compound  method  remark  result
C49-TiSi2 on α-Ga2O3(0001)  ML-r2SCAN with HSE06 band edges  this method failed a lab check  n-type barrier height 0.2 eV
amorphous Fe₀.₅₇B₀.₂₆P₀.₁₇  ML-r2SCAN  a learned potential made the glass  density (d) 6.5 g/cc